# Machine-learning estimates for materials that may not exist (not simulated directly)

With ML-r2SCAN+rVV10 with HSE06 band edges, we obtain for Pm-3m TmTl(100) on Pm-3m K3AuO(110) (remark: this method failed a lab check; 4f levels left out) an n-type SBH of 0.04 eV.

With ML-r2SCAN+rVV10 with HSE06 band edges, we obtain for the Zr5Al3C(10-10)/RuSb2(010) contact (remark: this method failed a lab check) an n-type SBH of -0.16 eV.

Calculations on Cmcm Hf3AlN(001) on P-43m Cu3NbS4(110) with ML-r2SCAN+rVV10 with HSE06 band edges (remark: this method failed a lab check) yield an n-type SBH of 0.77 eV.

With ML-r2SCAN+rVV10 with HSE06 band edges, we obtain for the VRh3(110)/BiOBr(001) contact (remark: this method failed a lab check) an n-type SBH of -0.46 eV.

With ML-r2SCAN+rVV10 with HSE06 band edges, we obtain for P63/mmc Ti(0001) on P4/nmm CaHBr(001) (remark: this method failed a lab check) an n-type SBH of 0.89 eV.

Calculations on P63/mmc Zr(0001) on F-43m ScNiBi(100) with ML-r2SCAN+rVV10 with HSE06 band edges (remark: this method failed a lab check) yield an n-type SBH of 0.22 eV.

Calculations on the HfW2(111)/Fe2O3(0001) contact with ML-r2SCAN+rVV10 with HSE06 band edges (remark: this method failed a lab check) yield an n-type SBH of 0.97 eV.

Calculations on the Nb(110)/Ba2OTe(001) contact with ML-r2SCAN+rVV10 with HSE06 band edges (remark: this method failed a lab check) yield an n-type SBH of -0.02 eV.